| formula | symmetry | system | functional | result |
|---|---|---|---|---|
| Br2GaThCl6 | #146 | - | ML-r2SCAN+rVV10 | me*[001] 9 m_0 |
| Si3Sn2Ge3 | #8 | - | ML-r²SCAN | daylight transmission at 10 nm thickness 25 % |
| CoGa(110) deposited on tetragonal GeO2(100) | - | - | ML-r2SCAN+rVV10 | interface dipole -1.0 eV |
| C18N16 | #15 | - | ML-r2SCAN + SOC | r2SCAN+SOC band gap 2.9 eV |
| Ba2UO2(AsO4)2 | P-1 | at 300 K | ML-r²SCAN | upper cut-off frequency enclosing 90% of the integrated spectral thermal conductivity κ(ω) 169 cm^-1 |
| AgGaGeTe4 | #2 | - | ML-r2SCAN+rVV10 | Young's modulus 38 GPa |
| SeIr4Au8 | #12 | - | ML-r²SCAN | reflectance at a wavelength of 450 nm 55 % |
| Na3V5ZnTe3O12 | Cmc21 | - | ML-r²SCAN | cv at 298 K 0.50 kJ/(kg K) |